Neural-network predictions

compound; symmetry; case; functional; heat of solution from its element [eV]
Cr; Im-3m; dilute Mg solute; ML-r2SCAN; 1.29